Estimates for ideal, clean interfaces

MgMoN2(10-12) (P6_3/mmc)/AlGaAs2(001) (P-4m2) [zincblende (100)] stack
functional: estimated r²SCAN+rVV10
interfacial work of separation: 1.2 J/m²

NaBr(100) (Fm-3m)/Y2Ge2O7(001) (P4_32_12) stack
functional: estimated r²SCAN+rVV10
interfacial work of separation: 0.5 J/m²

LaH2(111) (Fm-3m)/SrMoO4(101) (I4_1/a) stack
functional: estimated r²SCAN+rVV10
remark: this method failed a lab check: work of separation
interfacial work of separation: 0.8 J/m²

LaZn(110) (Pm-3m)/CuAl(10-1) (C2/m) stack
functional: estimated r²SCAN+rVV10
interfacial work of separation: 2.4 J/m²

film of Ti(0001) on Sb2O3(100) (valentinite type)
functional: estimated r²SCAN+rVV10
remark: this method failed a lab check: a work of adhesion's change between two substrates
interfacial work of separation: 3.8 J/m²

HfSiS(001) (P4/nmm)/Bi2MgO6(100) (P4_2/mnm) stack
functional: estimated r²SCAN+rVV10
remark: this method failed a lab check: work of separation
interfacial work of separation: 1.4 J/m²

CsCl(100) (Pm-3m)/MgO(100) (Fm-3m) stack
functional: estimated r²SCAN+rVV10
interfacial work of separation: 0.3 J/m²

LiCl(100) (Fm-3m)/BiOI(001) (P4/nmm) stack
functional: estimated r²SCAN+rVV10
interfacial work of separation: 0.2 J/m²